Estimates only: a machine-learned model predicted what each named method would give, and no value below is a calculation or measurement. Some random noise has been added.

For substitutional Sn complexed with an interstitial Fe atom in Ge (germanium), we find the surrogate DFT-HSE06 pairing energy (positive means attraction) for neutral pair from neutral constituents to be 0.2 eV.
With the surrogate DFT-HSE06 functional, the binding energy E_b (neutral pair from neutral constituents, isolated defects minus complex) for Br on As's site next to interstitial Cl in cubic BAs (F-43m) works out to about 2.74 eV.
What does surrogate DFT-r2SCAN give for the separation energy per unit area (after relaxation, impurity kept on the side that minimizes the energy) of In (101) on FeB-structured HfSi (111) with an amount of H equivalent to 1/2 ML where the two meet (remark: not checked against measurements)? 0.9 J/m^2.
[surrogate DFT-r2SCAN] The separation energy per unit area (after relaxation, impurity kept on the side that minimizes the energy) for Pb (001) in contact with B-terminated aluminium diboride-structured NbB$_{2}$ (0001) across an interface containing 3.0 atoms of B per square nanometre (remark: not checked against measurements) is 0.5 J/m^2.
In this work, the pairing energy (neutral pair from neutral constituents, energy released on pairing) for La on Si's site next to Ni on Si's site in diamond cubic Si (Fd-3m) at the surrogate DFT-HSE06 level is 1.85 eV.
The surrogate DFT-HSE06 value of the E_bind (neutral pair from neutral constituents, positive if bound) for the In_{Ti}–Tiᵢ pair in anatase titanium(IV) oxide is 3.6 eV.
The short answer is that the surrogate r²SCAN+rVV10 relaxed separation work (lower of the values for leaving the impurity on the film or on the substrate) for the interface between Pb (001) and Ta-terminated aluminium diboride-structured TaB$_{2}$ (0001) containing S at an areal density of 4.0 nm^-2 (remark: this method has passed no lab check, and failed one on pairs that react) is about 1.4 J/m^2.
